Values estimated by a neural network for possibly hypothetical materials (not simulated directly):

| compound | theory | remark | formation energy [eV/atom] |
|---|---|---|---|
| non-crystalline Mg0.38Al0.32Sc0.16Si0.14O1.38 | ML-r²SCAN | a learned potential made the glass | -3.1 |